ML estimates for known or invented materials.

Crystal  Theory  Remark  Static dielectric constant
B0.53Si0.3Ta0.17O1.82 glass  ML-r²SCAN  a learned potential made the glass  5.3